According to ML-r2SCAN with spin–orbit coupling, MgTa2Ir3Sn3 (Cc) has a conduction spin splitting coefficient α of 0.1682 eV Å.

At the ML-r2SCAN+rVV10 shifted to the HSE06 gap level, C11H11NOF2 (P-1, No. 2) shows a predicted onset above band gap of 0.052 eV.

According to ML-DFT-HSE06, Ca4SnAs4 (P-43n, No. 218) has a predicted least direct gap of 1.52 eV.

According to ML-r2SCAN with HSE06 band edges, the Se_As defect in RbInAsTe (Cmcm, No. 63) (in the growth that favours it most) (remark: further charges may be stable) has a formation energy with Fermi level at valence band top (charge 0) of 1.14 eV.

At the ML-DFT-r2SCAN level, SrNi2B2 (Fddd, No. 70) shows a cohesive energy of 5.00 eV/atom.

According to ML-r2SCAN+rVV10, MgTlCdInTe2Se2 (P-3m1, No. 164) (at 300 K) has a lattice thermal diffusivity of 0.60 mm²/s.

At the ML-DFT-r2SCAN level, Sc4Rh2PdZn (R-3m, No. 166) shows an absorption of a small sphere in water (700 to 1350 nm) of 7.06 μm²/μm³.

At the ML-DFT-r2SCAN level, Mg2RhPt5 (Pbam, No. 55) shows an elastic constant (C33) of 285 GPa.

At the ML-r2SCAN shifted to the HSE06 gap level, CsSmP4O12 (C2/c, No. 15) shows a Abbe number of 77.

According to ML-r2SCAN+rVV10 shifted to the HSE06 gap, Rh4S3Cl4 (P-1, No. 2) has a direct absorption at 589 nm of 13.7 per μm.

According to ML-r2SCAN+rVV10 with HSE06 band edges, a film of YPt2 (100) on cubic C (100), coincidence cell 3 (remark: this method failed a lab check) has a hole barrier of 1.05 eV.

At the ML-r2SCAN+rVV10 level, CdGe2Bi6P (P1) shows an interband ε2 (2 eV) of 27.1.

At the ML-DFT-r2SCAN level, the (10-12) surface of MoN2 (P63/mmc) (from the bulk band edges) shows an electron affinity of 3.73 eV.

According to ML-r2SCAN+rVV10 with HSE06 band edges, Fd-3m Si(110) on Fm-3m BaTe(100) has a conduction offset (film less substrate) of -0.03 eV.

At the ML-r2SCAN+rVV10 level, Pu3In2Te6 (C2/m, No. 12) shows a states at Fermi level with spin-orbit coupling of 0.67 per eV per atom.

At the ML-DFT-r2SCAN level, CaFe6As6 (Immm) shows a spin polarisation at Fermi level of -11 %.